Values estimated by a neural network (not calculations):

With ML-r2SCAN+rVV10, we obtain for a Vac_Ta^0 center in trigonal tantalum(IV) selenide (TaSe2) (space group P-3m1) (tantalum chemical potential at its upper limit) a ΔE_f of 2.13 eV.